# Estimates from a network trained on simulations for materials that may not exist (not first-principles results)

When a neutral Ni vacancy in NiP2 in Cm (Ni-rich) is calculated with ML-r²SCAN, the formation energy E_f is 2.76 eV.
We ran ML-r2SCAN+rVV10 with HSE06 band edges on C_Se in Sc₄K₃Ge₂B₉Se₂₃ in I4̄3m (at the defect's most favorable μ limit) (remark: further charges may be stable) and found that its formation energy with the Fermi level at midgap is 3.51 eV.
We ran ML-GGA-PBEsol on Gd₄C₃As in R3̄m and found that its B_0 is 108 GPa.
We ran ML-r²SCAN on IrRhMg₂O₈ in Cmmm and found that its predicted electronic band gap is 0.00 eV.
We ran ML-r²SCAN on Co5B3 in I4/mcm and found that its B_0 is 265 GPa.
We ran ML-r2SCAN+rVV10 with HSE06 band edges on the cubic ScSe(100)/antifluorite Li₂O(111) contact (remark: this method failed a lab check) and found that its n-type barrier height is 3.74 eV.
When trigonal Ge₂Sb₂Te₅(0001) with a hexagonal Ru₂B₃(101̄0) overlayer is calculated with ML-r2SCAN+rVV10 (remark: this method failed a lab check), the W_sep is 1.17 J m⁻².
When NaMnBrF2 in P21/m is calculated with ML-HSE, the predicted electronic band gap is 4.85 eV.
We ran ML-r2SCAN+rVV10 on the TiN(001)/SrF₂(111) interface (remark: this method failed a lab check) and found that its W_sep is 0.53 J m⁻².
When TaScCd₂O₆ in P2₁/c is calculated with ML-r²SCAN, the G-modulus is 86 GPa.
When NpRb₂F₆ in Cmcm is calculated with ML-r²SCAN, the m_h* is 48 m₀.
We ran ML-r²SCAN on Cd solute in Ni at 750 K and found that its grain boundary segregation free energy is -0.72 eV.
When Ga on In's site in MgZrIrIn in F-43m (in the growth that favours it most) is calculated with ML-r2SCAN with HSE06 band edges (remark: further charges may be stable), the formation energy with the Fermi level at midgap is 0.10 eV.
We ran ML-r2SCAN+rVV10 on HgCu₂PTe₃Se in Cm and found that its formation energy is -0.05 eV atom⁻¹.
When UZn4Te3Pt4O24 in C2/c (at 300 K) is calculated with ML-r²SCAN, the k_L (no isotope scattering) is 7.1 W m⁻¹ K⁻¹.
When a cubic MgAl₂O₄(110)/cubic BP(100) heterostructure, fit 2 is calculated with ML-r2SCAN+rVV10 with HSE06 band edges, the valence band offset ΔE_v (positive if lower in the substrate) is -3.93 eV.